# Properties predicted by machine learning for real and hypothetical materials (not first-principles results)

Formula, Symmetry, Method, E [GPa]
HgCu₂VTe₂Se₈, P3̄, ML-r2SCAN, 37.7